Estimates, from a fitted model

# ML-estimated thermal conductivity [W m⁻¹ K⁻¹]; ML-estimated volume per atom V₀ [Å³ per atom]
ScTmO3: 2.92 12.1
Zn0.51Cd0.49S: 6.1 22
Nd2Ge2O7: 2.21 13.3
Zn3MnMg6SiO12: 4.67 10.6
Zn2Cl2O: 2.18 19.9
Ag2RbCl3: 0.270 27
ZnP: 3.11 17.5
Fe3B5O12: 12.6 8.8
NaLuW2O8: 2.85 12.2
Mn5Si0.22P0.78B2: 10.6 10.1
AgAlSeO: 1.08 17.1
Mg2Ge0.87Si0.13: 4.08 22
Cd0.1Hg0.9Te (F-43m): 0.98 34
Cd2Ge (Fm-3m): 17.6 23
NaCdCl3: 0.97 24
Eu6PdBr10: 0.78 31